Estimated by a model fitted to DFT

4H-SiC, nearest-neighbor pair of interstitial Mn and As replacing a C atom / ML-estimated HSE06 / binding energy for As_C(+1) + Mn_i(+2) → As_C–Mn_i(+3) -0.85 eV
ferroelectric orthorhombic HfO2, Mn interstitial with B substituting for Hf as its nearest neighbour / ML-HSE06 (remark: shallow levels aren't counted) / 0/-1 ionization level above the VBM 4.13 eV
α-Al2O3, nearest-neighbor pair of interstitial Li and Mg on the Al site / ML-estimated HSE06 (remark: shallow levels aren't counted) / ε(0/-2) referenced to the valence band edge 8.02 eV